Within ML-r2SCAN+rVV10, amorphous Hf61Mg33Si6 oxide (remark: a learned potential made the glass) is found to have a density of 7.5 g/cm³.
The (110) surface of Mg2Au5 (C2/c) was studied in ML-DFT (r2SCAN), where its surface energy equals 1.0 J/m2.
Within ML-DFT (r2SCAN), amorphous Sc69Ta31 oxide (remark: a learned potential made the glass) is found to have a formation energy of -3.3 eV/atom.
Within ML-r2SCAN+rVV10, a neutral P vacancy in MoCoP2 (P63/mmc) (P-rich) is found to have a formation energy of 2.6 eV.
Within ML-HSE06+SOC, Cd0.8125Zn0.1875Se/In0.8125Ga0.1875As0.625P0.375 on Hg0.1875Cd0.8125S(110) (remark: this method failed a lab check) is found to have an electron barrier from the first layer into the second of 0.0 eV.
Ga0.8125In0.1875N/Ga0.875Al0.125N on GaN(10−10) was studied in ML-HSE06+SOC (remark: this method failed a lab check), where its hole barrier from the first layer into the second equals 0.3 eV.
Within ML-r2SCAN+rVV10 with HSE06 band edges, a tetragonal MnIr(101) contact to trigonal magnesium bromide (0001) (remark: this method failed a lab check) is found to have an electron barrier of 1.6 eV.
Within ML-DFT (r2SCAN), the (001) surface of Ba5Ti2O9 (C2) is found to have a surface energy of 0.6 J/m2.